Crystal, Method, Remark, Young modulus [GPa]
"amorphous SnHfOxNy (Sn:Hf = 83:17, O:N = 85:15)", ML-r2SCAN+rVV10, a learned potential made the glass, 125
amorphous In0.43Ga0.31Zn0.16Sn0.1O1.47, ML-r2SCAN+rVV10, a learned potential made the glass, 110
amorphous Zn60Ge32Si8 oxide, ML-r2SCAN+rVV10, a learned potential made the glass, 81
amorphous Al41H30N29 (2.117 g/cm3), ML-r2SCAN+rVV10, a learned potential made the glass, 162